Machine-learning estimates, not calculations

formula  symmetry  case  theory  result
monoclinic HfZrO4 (hafnium zirconate)  Pc, no. 7  complex formed by K at an interstitial site and antisite Zr on the O sublattice, an ordered alloy  estimated HSE  binding energy (positive if they attract) (between neutral defects) 1.24 eV
cubic cerium(IV) oxide  -  complex formed by Y replacing Ce and Se replacing O  ML-HSE  binding energy (positive if they attract) (Se_O(+2) + Y_Ce(-1) → Se_O–Y_Ce(+1)) 0.84 eV
zinc-blende ZnS  -  complex formed by Ge replacing Zn and Cl replacing S  surrogate HSE  binding energy (positive if they attract) (Fermi level at the valence band's top) -1.2 eV
β-gallia  -  complex formed by Mn at an interstitial site and In replacing Ga  ML-HSE  binding energy (positive if they attract) (In_Ga(0) + Mn_i(+3) → In_Ga–Mn_i(+3)) -0.09 eV
α-Al2O3  R-3c  Y on Al's site next to interstitial Al  ML-HSE  binding energy (positive if they attract) (between neutral defects) 1.03 eV
CdTe (cadmium(II) telluride)  -  complex formed by a Cd vacancy and O replacing Te  surrogate HSE  binding energy (positive if they attract) (Fermi level at mid-gap) 0.32 eV
bixbyite In2O3  Ia-3  Zn on In's site next to interstitial Mn  ML-predicted HSE  binding energy (positive if they attract) (Zn_In(-1) + Mn_i(+1) → Zn_In–Mn_i(0)) 1.09 eV
GaP (gallium(III) phosphide)  -  complex formed by O at an interstitial site and C replacing Ga  ML-estimated HSE  binding energy (positive if they attract) (C_Ga(+1) + O_i(0) → C_Ga–O_i(+1)) 0.74 eV
tetragonal HfSiO4 (hafnium orthosilicate)  I41/amd, no. 141  complex formed by In replacing Hf and Be replacing Si  ML-estimated HSE  binding energy (positive if they attract) (between neutral defects) 1 eV
alpha-quartz silicon dioxide  -  complex formed by P replacing O and Ga replacing Si  ML-estimated HSE  binding energy (positive if they attract) (Ga_Si(+1) + P_O(+3) → Ga_Si–P_O(+4)) 5.92 eV
rutile stannic oxide  -  complex formed by Ca replacing Sn and B replacing Sn  ML-HSE  binding energy (positive if they attract) (B_Sn(0) + Ca_Sn(-1) → B_Sn–Ca_Sn(-1)) 1.53 eV
monoclinic hafnium dioxide  P21/c, no. 14  complex formed by Fe at an interstitial site and Ca replacing Hf  ML-estimated HSE  binding energy (positive if they attract) (between neutral defects) 5.02 eV
ZnO (zinc(II) oxide)  -  complex formed by Ta replacing Zn and Cl replacing O  surrogate HSE  binding energy (positive if they attract) (Cl_O(+1) + Ta_Zn(+1) → Cl_O–Ta_Zn(+2)) -0.73 eV
beta-trisilicon tetranitride  P63/m, no. 176  complex formed by Ta replacing Si and Mg replacing Si  surrogate HSE  binding energy (positive if they attract) (Mg_Si(-2) + Ta_Si(+1) → Mg_Si–Ta_Si(-1)) 1.42 eV
rutile GeO2  P42/mnm  F on O's site next to interstitial Cr  surrogate HSE  binding energy (positive if they attract) (F_O(+1) + Cr_i(0) → F_O–Cr_i(+1)) 0.41 eV
anatase TiO2  I41/amd  Mn on Ti's site next to interstitial Be  estimated HSE  binding energy (positive if they attract) (Mn_Ti(0) + Be_i(+2) → Mn_Ti–Be_i(+2)) 0.06 eV
GaN (gallium(III) nitride)  -  complex formed by Cu at an interstitial site and Hf replacing Ga  estimated HSE  binding energy (positive if they attract) (Hf_Ga(+1) + Cu_i(-1) → Hf_Ga–Cu_i(0)) 1.08 eV
4H-carborundum  P63mc, no. 186  complex formed by S replacing C and Cl replacing C  ML-estimated HSE  binding energy (positive if they attract) (Fermi level at the valence band's top) -2.42 eV
ZnTe  F-43m  Mg on Zn's site next to Mg on Zn's site  estimated HSE  binding energy (positive if they attract) (between neutral defects) 0.06 eV
tungstenite (tungsten disulphide)  P63/mmc, no. 194  complex formed by Ta replacing W and Be replacing W  ML-estimated HSE  binding energy (positive if they attract) (Be_W(-1) + Ta_W(-1) → Be_W–Ta_W(-2)) -0.23 eV
AlAs (aluminium arsenide)  -  complex formed by K at an interstitial site and C replacing Al  ML-HSE  binding energy (positive if they attract) (C_Al(-1) + K_i(+1) → C_Al–K_i(0)) 0.94 eV
2H-tungsten(IV) selenide  -  complex formed by Te replacing Se and Nb replacing W  surrogate HSE  binding energy (positive if they attract) (Nb_W(-1) + Te_Se(0) → Nb_W–Te_Se(-1)) -0.05 eV
molybdenite (molybdenum(IV) sulfide)  P63/mmc, no. 194  complex formed by Li at an interstitial site and H at an interstitial site  ML-predicted HSE  binding energy (positive if they attract) (between neutral defects) 1.17 eV
h-boron nitride  P63/mmc, no. 194  complex formed by Zn replacing B and Mg replacing B  ML-HSE  binding energy (positive if they attract) (Fermi level at the conduction band's bottom) -0.96 eV
GaSb (gallium(III) antimonide)  -  complex formed by Br replacing Sb and Be replacing Ga  ML-estimated HSE  binding energy (positive if they attract) (between neutral defects) 0.95 eV
monoclinic InGaZnO4 (indium gallium zinc oxide)  P2/m, no. 10  complex formed by Ta replacing In and As replacing Ga, an ordered alloy  ML-predicted HSE  binding energy (positive if they attract) (As_Ga(+2) + Ta_In(+2) → As_Ga–Ta_In(+4)) -0.93 eV
wurtzite BeO  P63mc  S on O's site next to Sr on Be's site  estimated HSE  binding energy (positive if they attract) (S_O(0) + Sr_Be(-2) → S_O–Sr_Be(-2)) 1.62 eV
wurtzite AlN  P63mc  As on N's site next to Li on Al's site  estimated HSE  binding energy (positive if they attract) (As_N(+2) + Li_Al(+1) → As_N–Li_Al(+3)) 5.17 eV
monoclinic zirconium oxide  -  complex formed by interstitial O and Na at an interstitial site  estimated HSE  binding energy (positive if they attract) (between neutral defects) 2.73 eV
Si (elemental silicon)  -  complex formed by vanadium at an interstitial site and a Ba substitutional  surrogate HSE  binding energy (positive if they attract) (between neutral defects) 1.84 eV
Ge (germanium)  -  complex formed by a Te substitutional and a S substitutional  estimated HSE  binding energy (positive if they attract) (S_Ge(0) + Te_Ge(+2) → S_Ge–Te_Ge(+2)) 1.47 eV
C  Fd-3m  Be on C's site next to interstitial vanadium (V, which isn't a vacancy)  surrogate HSE  binding energy (positive if they attract) (between neutral defects) 7.45 eV